Approximate values from a learned model.

With ML-r2SCAN+rVV10, we obtain for glassy TiO2-PbO-HfO2 (28 mol% PbO and 21 mol% HfO2, balance TiO2) (remark: a learned potential made the glass) a mass per unit volume of 6.60 g/cm^3.
With ML-r2SCAN+rVV10, we obtain for glassy Te59Ge18Se16Sb7 (remark: a learned potential made the glass) a mass per unit volume of 5.30 g/cm^3.
With ML-r2SCAN+rVV10, we obtain for amorphous Zn65W15Ge16In4 oxide (remark: a learned potential made the glass) a mass per unit volume of 5.78 g/cm^3.
With ML-r2SCAN+rVV10, we obtain for amorphous Zn53Sn23Hf14In10 oxide (remark: a learned potential made the glass) a mass per unit volume of 6.74 g/cm^3.